Surrogate-model predictions

## tetragonal Hf2Si(101) on top of delafossite CuCrO2(1-102)
estimated r2SCAN+rVV10 results
remark: this method failed a lab check: work of separation
W_sep: 2.24 J/m2

## I41md NbAs(101) on P-6m2 ZrTe(11-20)
estimated r2SCAN+rVV10 results
W_sep: 1.85 J/m2

## hexagonal Cd(0001) on top of B2 ErMg(110)
estimated r2SCAN+rVV10 results
W_sep: 1.79 J/m2

## tetragonal TiGa3(101) on top of β′-TaRu(110)
estimated r2SCAN+rVV10 results
W_sep: 3.88 J/m2

## trigonal PtSe2(0001) on top of cubic TaIr3(111)
estimated r2SCAN+rVV10 results
W_sep: 1.87 J/m2

## Fm-3m Pt(111) on Fddd RuGa2(001)
estimated r2SCAN+rVV10 results
remark: this method failed a lab check: work of separation
W_sep: 4.25 J/m2

## β-TeO3(01-12) on top of pyroxene-type BiGaO3(100)
estimated r2SCAN+rVV10 results
W_sep: 2.33 J/m2

## Fd-3m LaRu2(110) on Fm-3m Ag(111)
estimated r2SCAN+rVV10 results
W_sep: 2.37 J/m2